README: all listed values are machine-learned estimates of what the stated method would give and should not be cited as calculations or measurements. Some random noise has been added.

ML-predicted HSE06 interstitial trapping energy (energy before capture minus energy after, neutral charge states throughout) for interstitial Co trapped by the SV cluster in Si: 3.8 eV.
ML-predicted HSE06 Eb (energy released on pairing) for neutral pair from neutral constituents for interstitial F next to interstitial Hf in diamond-cubic Ge (Fd-3m): 2.0 eV.
We report the ML-predicted HSE06 pair binding energy (positive means attraction) for neutral defects for the Zn-Ga pair (Zn$_{\mathrm{i}}$–Ga$_{\mathrm{Ge}}$) in Ge as about 1.22 eV.
Checked the ML-predicted HSE06 binding energy of the complex (positive means attraction) for neutral pair from neutral constituents for the Se-Mg pair (Se_Ge–Mg_Ge) in diamond-cubic germanium and got about 2.3 eV.
The predicted total complex binding energy (summed formation energies of the neutral constituents minus that of the neutral cluster) for a cluster of two Te and two Bi substituted next to a vacancy in α-Ge, using ML-predicted HSE06, is 7.79 eV.
The ML-predicted HSE06 result for the complex binding energy (neutral pair from neutral constituents, positive = bound) of the Br(Si)–Sc(i) center in zinc blende SiGe (long-range-ordered alloy) is 2.47 eV.
Result for Nb at an interstitial site adjacent to substitutional Ba (Nb_i–Ba_Ge) in germanium, ML-predicted HSE06 level, Eb (neutral pair from neutral constituents, positive means attraction): about 2.5 eV.
